Estimates, from a fitted model

# ML-estimated polycrystalline bulk modulus [GPa]; ML-estimated temperature of fusion [K]; ML-estimated average volume per atom [Å³]
Zn₁.₀₃V₁.₉₇O₄ = 175, 2091, 10.6
Pr₀.₇₆₅La₀.₁₃₅Fe₄Sb₁₂ = 90, 1213, 22
NbCr₂SbO₈ = 186, 1957, 10.8
Sn₂PPtS₇ = 25.8, 941, 23
Al₀.₀₅In₀.₉₅P = 70, 1263, 25
Yb₃CuO = 58, 1188, 22
RbGaSi₃O₈ = 55, 1545, 14.7
P₂Fe₃S₈ = 38.7, 1146, 19.6
Pd₂W₃N = 346, 1966, 13.3
ErPd2Ge2 = 124, 1601, 17.7
Sn₄Co₂O = 115, 1109, 17.9
CeTm2Tl3P24Ru8 = 142, 1579, 16.5
Nb₅Au₃ = 185, 1839, 17.4
SO = 9.1, 289, 19.5
TbAlAg = 80, 1353, 21
PVO = 178, 1628, 11.6
Mo0.92Ru0.08 = 274, 2535, 15.4
Al0.8633S0.0267B2 = 168, 1735, 8.7
Cs0.05Ni0.95O = 165, 2116, 9.9
Nb₀.₂Mo₀.₈B₂ = 279, 2603, 8.7
ordered Mg₀.₅Hg₀.₅Se = 48.7, 1219, 27
orthorhombic Ba₂PtF₈ [Pnma] = 44.1, 1044, 15.4
Hf₂Sn = 124, 2223, 21
CsPd₂F₉ = 18.1, 592, 15.7